Rough figures, taken from calculations and perturbed at random

m-HfO2, Ca on Hf's site next to Sr on Hf's site by approximate HSE06 (remark: the host may rearrange around Ca_Hf–Sr_Hf(-1); the host may rearrange around Ca_Hf–Sr_Hf(-2)) -> ε(-1/-2) referenced to the valence band edge 1.13 eV